| Formula | Symmetry | System | Functional | Remark | Result |
|---|---|---|---|---|---|
| NiIrF6 | R-3 | Ir and Ni on each other's sites, charge: 0 | ML-r²SCAN | - | energy to exchange two nearby atoms 2.18 eV |
| Pd(001) coating on B-terminated ZrB2(0001) | - | - | ML-r2SCAN+rVV10 | this method failed a lab check | work of separation 4.92 J/m² |
| V2CTe | P63/mmc | - | ML-r²SCAN | - | formation energy -0.37 eV/atom |
| O2LaScCu | P4/mmm | - | ML-r²SCAN | - | plasma frequency 3.95 eV |
| La0.5Y0.5ScO3/LaScO3 on KTaO3(001) | - | - | an ML model of a dielectric-dependent hybrid+SOC | this method failed a lab check | hole barrier from the first layer into the second -0.05 eV |
| Ag2Ga5Al5Ge16 | P6_3/mmc | - | ML-r²SCAN | - | plasma frequency 1.91 eV |
| amorphous Mg60Sc26Hf14 oxide | - | - | ML-r2SCAN with HSE06's shift | a learned potential made the glass; this method failed a lab check | estimated Tauc gap 5.33 eV |
| Pb4SeS3 | P-1 | (-112) surface, from the bulk band edges | ML-r2SCAN+rVV10 | - | ionization energy 4.69 eV |
| Ba8Si | I4/mmm | - | ML-r2SCAN, quasi-harmonic to first order | - | mean linear thermal expansion at 300 K by r2SCAN 20.2 10⁻⁶/K |
| cubic TiRu(100)/TiO2(100) (P4_2/mnm) interface | - | - | ML-r2SCAN+rVV10 | this method failed a lab check | work of separation 2.74 J/m² |
| two-layer In2Te5 (bulk space group 15) | - | - | ML-r2SCAN+rVV10 | this method failed a lab check | work of separation 0.283 J/m² |
| VPd2/Ga2AsSb(110) stack | - | - | ML-r²SCAN | - | interface energy 0.03 J/m² |